nickel(II) metavanadate (NiV2O6) (P-1), (010) face, from the bulk band edges by ML-r²SCAN+U -> ionization energy 7.95 eV
C3H4BN2Cl3 (P-1), O on Cl's site by ML-hybrid DFT (HSE06) (remark: further charges may be stable) -> acceptor level (-1/0) above Ev 1.26 eV
GaN covered by a-Tb0.5P0.5O1.22N0.52 by ML-r²SCAN with hybrid band edges (remark: a learned potential made the glass; this method failed a lab check; 4f levels left out) -> conduction band offset (CBO, Tb0.5P0.5O1.22N0.52 relative to GaN) 2.78 eV
Ba1 I3 Tl1 (Pnma) by ML-DFT (r2SCAN) -> ΔHf -1.53 eV/atom
GdCu (P3m1) by ML-DFT (PBEsol) -> electron-phonon resistivity at 300 K 49 μΩ-cm
Lu6PtGe2Si8 (Pmm2), neutral Si vacancy, Si-rich by ML-DFT (r2SCAN) -> ΔEf 0.60 eV
C14 Ca2 La1 Th1 Y6 (Pmc21) by ML-DFT (r2SCAN) -> electron-phonon resistivity at 300 K 81 μΩ-cm
(101)-oriented Al1 Au3 Ca1 In1 surface (C2/c) by ML-r²SCAN+rVV10 -> work function φ 4.05 eV